Estimates, from a fitted model

Columns: ML-estimated elastic constant C11 [GPa]; ML-estimated volume per atom [Å³ per atom]; ML-estimated bulk modulus B [GPa]; ML-estimated Debye temperature [K]
SIn₂ 60 24.6 35 190
LiCaF3 133 11.06 75 550
Mo₅Pb₃ 224 18.75 130 250
K₃RhF₆ 66 16.51 36 300
F₆Se 8.9 14.77 6.9 150
K₂AgBiCl₆ 40.3 29.3 25 170
BaGdTl 51 35.9 31 150
TaSe₁.₈₅Te₀.₁₅ 135 22.3 49 190
InAu (Pm3̄m) 90 20.6 80 150
Mg₀.₉₄Mn₀.₀₆H₂O₂ 151 8.17 42 570
Yb₂Zr₂Tl₄Se₉ 67 27.2 39 160
Sc₂CrCl₉ 44.6 25.0 17 240
Cs₂AgBiF₆ 73 20.3 44 200
Mo₃Sb₃.₄₅Te₃.₅₅ 165 23.4 90 270
V₀.₆Ru₁.₄ 391 13.60 270 430
Mn₀.₉₅Ga₀.₀₅Si₂ (P4₁2₁2) 301 12.68 150 700
Y₂Ir₂S₇ 171 18.85 110 310
Ti₂.₆₃Zr₂.₃₇Sn₃ (P6₃/mcm) 193 20.6 110 310
Ta₂Cu₂O₇ 207 11.53 140 400
Mn₂.₈Ga₀.₂O₄ (Fd3̄m) 226 10.68 170 480
K₂SeF₆ 33.0 16.09 21 230
Cs₂SF₆ 19.1 20.2 13 150
KAg₉S₃I₄ 48.8 25.5 34 130
Fe₀.₉₈Zn₀.₀₂CO₃ 225 9.77 120 510
Y0.95Ho0.05Ag 102 23.8 69 240
Ti₀.₅Mn₀.₅ (Im3̄m) 177 13.98 130 430
MnAl₂ 199 14.20 100 530
BaZr0.72Ti0.28O3 286 14.15 150 510
La₂PtO₄ 255 14.88 140 350
Mg₀.₉₆Mn₀.₀₄O₂H₂ 156 8.18 41 570
Ho0.5Nb0.5Pd2 225 16.62 160 280
Ga2PdO4 (I-42d) 263 11.05 190 480